1. AcAgTeS [R-3m]: ML-r2SCAN + SOC r2SCAN gap with SOC 1.79 eV
2. Y2CaSn2 [P4/mbm]: ML-DFT (r2SCAN) Im ε_inter at ħω = 1.25 eV 17.0
3. Y2Bi2O7 [P3221]: ML-DFT (r2SCAN) estimated volumetric deformation potential of the energy gap -1.18 eV
4. Ca4Mn3FeGe8Ru4 [P42/mmc]: ML-DFT (r2SCAN) B/G ratio 1.78
5. Zn3MgBi2 [P4/mmm]: ML-DFT (r2SCAN) Fermi velocity v_F (rms) 11.0 ×10⁵ m/s
6. Zr2Ni2SnSb [I-42d]: ML-DFT (r2SCAN) absorptive part ε_2 of the complex permittivity for 633 nm light 13.1
7. Cu3PdAl2 [Fd-3m]: ML-DFT (r2SCAN) cohesive energy per atom 4.18 eV/atom
8. SrS2O6 [R3]: ML-r2SCAN+rVV10 C12 12 GPa